| formula | space group | method | remark | result |
|---|---|---|---|---|
| triclinic C16H16Cl2N4 | P-1, #2 | ML-HSE | - | estimated bandgap 3.70 eV |
| rhombohedral Ba2AuO2Br | R-3m, #166 | ML-r²SCAN | - | average linear thermal expansion coefficient at 300 K 11.5 10⁻⁶/K |
| tetragonal TiSb2(112)/hexagonal GaN(10-10) interface | - | ML-r2SCAN+rVV10 | this method failed a lab check | work of interfacial separation 1.65 J/m2 |
| PbZr0.25Ti0.75O3/SrTiO3 on Ba0.5Pb0.5TiO3(001) | - | an ML model of a dielectric-dependent hybrid + spin-orbit coupling | this method failed a lab check | valence band discontinuity ΔEv (positive if higher in the first layer) 0.70 eV |